These calculated values have been blurred a little, so none is exact.

We report the approximate HSE E_bind (neutral defects, positive means attraction) for a nearest-neighbor La_Hf–Sr_Hf pair in polar orthorhombic hafnium(IV) oxide (Pca2₁) (remark: the host may rearrange around La_Hf–Sr_Hf(0)) as about 0.9 eV.
The predicted E_bind (neutral defects, positive means attraction) for a nearest-neighbor Al_Si–V_Si pair in 3C-carborundum (remark: Al_Si–v_Si(0) can rearrange into a lower defect; Al_Si–v_Si can rearrange into a lower defect; Al_Si(0) may not be converged; v_Si can rearrange into a lower defect), using approximate HSE, is about 0.49 eV.
The approximate HSE functional places the E_bind (neutral defects, positive means attraction) for a nearest-neighbor N_O–Hᵢ pair in hexagonal lanthanum sesquioxide (P3̄m1) at 4.18 eV.
If approximate HSE is used for Sr on Zr's site next to interstitial H in monoclinic ZrO2 (P21/c) (remark: the host may rearrange around Sr_Zr(0)), the resulting E_bind (neutral defects, positive means attraction) is 4.15 eV.
The approximate HSE data give the E_bind (neutral defects, positive means attraction) for a nearest-neighbor Sn_Ga–Oᵢ pair in β-gallium sesquioxide as about 1.1 eV.
If approximate HSE is used for a nearest-neighbor Be_Ga–In_Ga pair in monoclinic gallium sesquioxide, the resulting E_bind (neutral defects, positive means attraction) is -0.01 eV.
Property: E_bind (neutral defects, positive means attraction); system: a nearest-neighbor Mg_Hf–Liᵢ pair in monoclinic hafnium(IV) oxide (P2₁/c); approximate HSE value: about 4.3 eV.
Note that the approximate HSE E_bind (neutral defects, positive means attraction) for a nearest-neighbor Li_Ga–Hᵢ pair in beta-gallium sesquioxide (C2/m) is about 4.25 eV.
